Formula, Method, Remark, Work of separation per unit area [J m⁻²]
cubic PrH2(110) grown on rhombohedral RbSmO2(0001), ML-r2SCAN+rVV10, this method failed a lab check, 0.24